Cr3Hf10N4 in I4/m | ML-r²SCAN | predicted band gap: 0.00 eV
Ag2Nb in P6/mmm | ML-r²SCAN | predicted band gap: 0.00 eV
Ga3NSi in Pm-3m | ML-r²SCAN | predicted band gap: 0.00 eV
AgCa2NNi in P4/mmm | ML-r²SCAN | predicted band gap: 0.00 eV
B4I4Sm in P6_3/mmc | ML-r²SCAN (remark: 4f levels left out) | predicted band gap: 0.21 eV
Hf3Zr3P2Se6 in Pm | ML-r²SCAN | predicted band gap: 0.00 eV
Al2C2SSe3 in C2 | ML-r²SCAN | predicted band gap: 1.82 eV
Cs2Rh(NMg3)5·H2Mg in P-1 | ML-r²SCAN | predicted band gap: 0.00 eV
HMg2O4V in P3_112 | ML-r²SCAN | predicted band gap: 1.38 eV
InO27Sr26 in Fm-3m | ML-r2SCAN0 | predicted band gap: 1.44 eV
Au8FeGa2Rh4Zn7 in P4/mmm | ML-r²SCAN | predicted band gap: 0.00 eV
Mg2NaPt4 in P4/nmm | ML-r²SCAN | predicted band gap: 0.00 eV
Zn12Ag2PtRh in Pmm2 | ML-r²SCAN | predicted band gap: 0.00 eV
Ge2La3Si2 in Immm | ML-r²SCAN | predicted band gap: 0.00 eV
CsSrScBr6 in Cm | ML-r2SCAN+rVV10 | predicted band gap: 3.61 eV
AuCr2HS4 in P-6m2 | ML-r²SCAN | predicted band gap: 1.49 eV